Surrogate-model predictions

wurtzite GaN (P63mc), Be_i-N_i pair by ML-estimated HSE06 → binding energy in the neutral charge state 3.25 eV
zinc-blende GaAs, La on Ga's site next to interstitial As by estimated HSE06 → defect-pair binding energy for La_Ga(0) + As_i(+2) → La_Ga–As_i(+2) 0.27 eV
anatase TiO2, substitutional Y on the Ti sublattice beside Fe substituting for Ti by ML-HSE06 → binding energy of the pair in charge state +2 0.24 eV
θ-Al2O3, Li_i defect immediately neighbouring Se substituting for O by ML-HSE06 → defect-pair binding energy for Se_O(0) + Li_i(+1) → Se_O–Li_i(+1) 0.17 eV
silicon, Ag_Si-Ge_Si complex by ML-predicted HSE06 → pair binding energy (Ag_Si(-1) + Ge_Si(0) → Ag_Si–Ge_Si(-1)) 0.11 eV
4H-silicon carbide (P6<sub>3</sub>mc), copper incorporated on the carbon sublattice next to vanadium incorporated on the silicon sublattice by estimated HSE06 hybrid DFT → complex binding energy (neutral pair from neutral constituents, > 0 is attractive) 1.81 eV
SiGe, ordered as zinc blende (the real alloy is random), nearest-neighbour pair of a vacancy on the Si sublattice and a single S atom replacing Si by ML-predicted HSE06 → binding energy for S_Si(+2) + v_Si(-1) → S_Si–v_Si(+1) 1.05 eV
wurtzite AlN, nearest-neighbor pair of a Fe atom occupying an Al site and a C_N substitution by estimated HSE06 → binding energy, neutral complex from neutral partners 0.88 eV
alpha-quartz SiO2, lutetium at a silicon site paired with a sodium interstitial by estimated HSE06 → binding energy when E_F lies at the valence band's top -0.05 eV
hexagonal La2O3 (P-3m1), Ag on the La sublattice as a nearest neighbour of one In atom in place of a host La atom by ML-predicted HSE06 → E_B (neutral) 0.41 eV
C (Fd-3m), I on C's site next to Mn on C's site by surrogate HSE06 → binding energy in the neutral charge state 3.55 eV
m-ZrO2, As-on-O substitution as a nearest neighbour of the Cd-on-Zr substitution by surrogate HSE06 → binding energy (positive if they attract) (Fermi level at the host's own trapped hole's level) 1.51 eV
β-Ga2O3 (C2/m), As on O's site next to W on Ga's site by estimated HSE06 → charge-conserving binding energy for As_O(0) + W_Ga(+1) → As_O–W_Ga(+1) 1.22 eV
zinc-blende InP (F-43m), Cd on the In site next to Te at a P site by ML-predicted HSE06 → Fermi-level-dependent binding energy at the valence band's top 0.48 eV
cubic Sc2O3 (Ia-3), Re_Sc-Ni_i pair by estimated HSE06 → binding energy (positive if they attract) (between neutral defects) 0.85 eV
MgO, I replacing O neighboring an interstitial vanadium atom by ML-estimated HSE → binding energy (positive if they attract) (I_O(+1) + vanadium_i(+1) → I_O–vanadium_i(+2)) -0.06 eV
HfO2 (Pca21), missing O atom beside Re substituting for Hf by estimated HSE06 → binding energy associated with Re_Hf(-5) + v_O(-2) → Re_Hf–v_O(-7) 0.31 eV
cubic In2O3, single Be atom replacing In directly beside O at an interstitial site by estimated HSE06 → binding energy with pair and constituents neutral 1.43 eV
crystalline InGaZnO4, with Ga and Zn ordered in rows, F_O-Sn_Zn pair by ML-predicted HSE06 → binding energy of the neutral pair 0.03 eV
zinc-blende GaP (F-43m), Cd at a site normally held by Ga with Cl occupying one P site as its nearest neighbour by ML-HSE06 → binding energy (positive if they attract) (Cd_Ga(-1) + Cl_P(0) → Cd_Ga–Cl_P(-1)) 0.51 eV
germanium, In at a site normally held by Ge and Si at a site normally held by Ge side by side by estimated HSE06 → complex binding energy with E_F at the conduction band's bottom 0 eV
wurtzite ZnO, complex of a Hf atom occupying a Zn site and substitutional Sn on the Zn sublattice by ML-estimated HSE06 → binding energy of the +2 complex 0.03 eV